ML-r2SCAN meta-GGA predicts that Sr2Ag2Y [C2/c] has a bulk modulus of 32.9 GPa.
ML-r2SCAN meta-GGA predicts that Y$_{2}$Ni$_{4}$Al$_{3}$Sb [P$\bar{4}$m2, #115] has an enthalpy of formation of -0.61 eV atom⁻¹.
ML-r2SCAN+rVV10 predicts that MoAs$_{2}$Se [P$\bar{1}$, #2] has a predicted band gap of 0.00 eV.
ML-r2SCAN+rVV10 predicts that the (221) surface of Lu3SnO [Pm-3m] has a surface energy per unit area of 1.05 J m⁻².
an ML model of the study of adsorption in HSE06+D4 (starting from r2SCAN's structures) gives TaIrSi(210) surface [Pnma, #62] a ΔE_H* (HSE06+D4) of -0.87 eV.
ML-r2SCAN+rVV10 predicts that non-crystalline germanium-silicon-selenium (15 at.% Ge, 47 at.% Si and 38 at.% Se) (remark: a learned potential made the glass) has an elastic modulus (E) of 46.8 GPa.
ML-r2SCAN meta-GGA predicts that the P_Cs + Cs_P antisite pair in cesium phosphate (Cs$_{3}$PO$_{4}$) [Pnma, #62] (charge: 0) has a defect formation energy E$_{form}$ of a closely spaced antisite pair of 5.90 eV.
ML-r2SCAN+rVV10 predicts that BaIrAl$_{3}$ [Imma, #74] has a predicted band gap of 0.00 eV.
ML-r2SCAN+rVV10 predicts that Si$_{13}$H$_{15}$NO$_{5}$ [P$\bar{1}$, #2] has a hole effective mass m$_{h}$* of 3.6 m0.
ML-GW (G0W0@r2SCAN) gives InFe$_{3}$N$_{4}$ [Cm, #8] a predicted band gap of 1.20 eV.
ML-r2SCAN+U gives Ag$_{2}$MnF$_{5}$ [C2/c, #15] a hole effective mass m$_{h}$* of 5.3 m0.
ML-r2SCAN meta-GGA predicts that BaCu$_{7}$Zn$_{5}$(100) surface [Imm2, #44] has a work function φ of 3.45 eV.
ML-r2SCAN with HSE06's shift predicts that non-crystalline Al-P-Mg-O (cation ratio Al:P:Mg = 44:28:28) (remark: a learned potential made the glass; this method failed a lab check) has a predicted optical gap E$_{opt}$ from Tauc extrapolation of 6.16 eV.
ML-r2SCAN with HSE06's shift predicts that amorphous Si50S34Pb16 oxide (remark: a learned potential made the glass; this method failed a lab check) has a predicted optical gap E$_{opt}$ from Tauc extrapolation of 5.60 eV.
ML-r2SCAN meta-GGA gives a neutral Ta vacancy in TaNbNiP [P21/m] (Ta-rich) a ΔE$_{f}$ of 2.77 eV.
ML-HSE06 hybrid DFT predicts that the (107) surface of LiMg4RhF12 [I41md] (from the bulk band edges) has a valence band maximum below the vacuum level of 8.71 eV.
ML-r2SCAN meta-GGA gives RbYPdO3 [C2/m] an enthalpy of formation of -2.20 eV atom⁻¹.
ML-HSE06 hybrid DFT gives C$_{8}$H$_{30}$N$_{4}$O$_{24}$Lu$_{2}$ [P$\bar{1}$, #2] a predicted band gap of 5.45 eV.
ML-PBEsol+U gives LaAcBe$_{2}$O$_{5}$ [Cc, #9] an electronic dielectric constant of 4.50.
ML-r2SCAN meta-GGA predicts that Hf$_{3}$Ag$_{4}$Zn$_{2}$ [I4/mmm, #139] has an enthalpy of formation of -0.08 eV atom⁻¹.
ML-r2SCAN with HSE06 band edges gives a film of ScAg$_{4}$ on diamond(100) (remark: this method failed a lab check) a Schottky barrier height for electrons of 4.19 eV.
ML-r2SCAN meta-GGA gives Ba$_{2}$SrIn$_{3}$ [Cmmm, #65] a predicted band gap of 0.00 eV.
ML-HSE06 with spin–orbit coupling gives an In$_{0.75}$Ga$_{0.25}$As$_{0.5625}$P$_{0.4375}$/CdS heterostructure on a (001) InP substrate (remark: this method failed a lab check) a conduction band lineup (second layer measured from the first layer) of 0.00 eV.
ML-HSE06 with spin–orbit coupling predicts that an In$_{0.25}$Ga$_{0.75}$As$_{0.125}$Sb$_{0.875}$/Al$_{x}$Ga$_{1-x}$Sb (x = 0.375) heterostructure on a (001) InAs substrate (remark: this method failed a lab check) has a conduction band lineup (second layer measured from the first layer) of 0.56 eV.
ML-r2SCAN meta-GGA predicts that HoScAlNi [P1, #1] has a ħω_p of 2.23 eV.
ML-r2SCAN+rVV10 predicts that non-crystalline Hf-La-Ta-O (cation ratio Hf:La:Ta = 52:34:14) (remark: a learned potential made the glass) has an elastic modulus (E) of 111 GPa.
ML-r2SCAN+rVV10 predicts that 1L SnS/Zn(10$\bar{1}$0) has a rigid work of separation of 0.52 J m⁻².
ML-r2SCAN meta-GGA predicts that In$_{7}$Br$_{9}$ [Pa$\bar{3}$, #205] (300 K) has a κ$_{L}$ (isotopically pure) of 0.240 W m-1 K-1.
ML-r2SCAN+rVV10 gives non-crystalline W$_{20.4}$Al$_{8.8}$O$_{63.7}$N$_{7.1}$ (remark: a learned potential made the glass) a ρ of 5.42 g/cm3.
ML-r2SCAN meta-GGA gives Nb11Ti4 [Cmmm] a predicted band gap of 0.00 eV.
ML-RPBE gives CePt$_{2}$Si$_{2}$(110) surface [I4/mmm, #139] an adsorption energy of atomic hydrogen at the GGA-RPBE level of -0.30 eV.
ML-HSE06 hybrid DFT gives Sr$_{3}$VCr$_{2}$As$_{6}$O$_{24}$ [C2/m, #12] an electronic dielectric constant of 3.42.